# Output of a DFT surrogate for possibly hypothetical materials (not first-principles results)

ML-r²SCAN+rVV10 with HSE06 band edges run on Cu2ZnSnSe4(001) [I-4] contacted by Co(100) [Fm-3m] (remark: this method failed a lab check) finished: electron injection barrier = 0.19 eV
ML-r²SCAN+rVV10 with HSE06 band edges run on Fm-3m Ni(110) on C2/m AlWO4(20-1) (remark: this method failed a lab check) finished: electron injection barrier = 0.41 eV
ML-r²SCAN+rVV10 with HSE06 band edges run on Y2Ti2O7(110) [Fd-3m] contacted by CrSb(0001) [P63/mmc] (remark: this method failed a lab check) finished: electron injection barrier = 0.53 eV
ML-r²SCAN+rVV10 with HSE06 band edges run on CaF2(111) [Fm-3m] contacted by Pt2Ge(10-11) [P-62m], fit 2 (remark: this method failed a lab check) finished: electron injection barrier = 4.23 eV
ML-r²SCAN+rVV10 with HSE06 band edges run on BaAl2O4(0001) [P6322] contacted by HfC(100) [Fm-3m] (remark: this method failed a lab check) finished: electron injection barrier = 1.80 eV
ML-r²SCAN+rVV10 with HSE06 band edges run on Pm-3m RuAl(100) on Pnma MoO3(100) (remark: this method failed a lab check) finished: electron injection barrier = 0.22 eV
ML-r²SCAN+rVV10 with HSE06 band edges run on GeTe(111) [Fm-3m] contacted by ZrN(100) [Fm-3m] (remark: this method failed a lab check) finished: electron injection barrier = 0.03 eV
ML-r²SCAN+rVV10 with HSE06 band edges run on GaAs(110) [F-43m] contacted by HfN(100) [Fm-3m] (remark: this method failed a lab check) finished: electron injection barrier = 1.03 eV
ML-r²SCAN+rVV10 with HSE06 band edges run on GaGeTe(0001) [R-3m] contacted by MgAg(111) [Pm-3m] (remark: this method failed a lab check) finished: electron injection barrier = 0.15 eV
ML-r²SCAN+rVV10 with HSE06 band edges run on P63/mmc NiSb(10-11) on Cmc21 BaZnF4(010) (remark: this method failed a lab check) finished: electron injection barrier = 1.71 eV
ML-r²SCAN+rVV10 with HSE06 band edges run on LiO(11-20) [P63/mmc] contacted by TiN(100) [Fm-3m] (remark: this method failed a lab check) finished: electron injection barrier = 1.55 eV
ML-r²SCAN+rVV10 with HSE06 band edges run on BaZnF4(010) [Cmc21] contacted by TiB2(10-11) [P6/mmm] (remark: this method failed a lab check) finished: electron injection barrier = 1.45 eV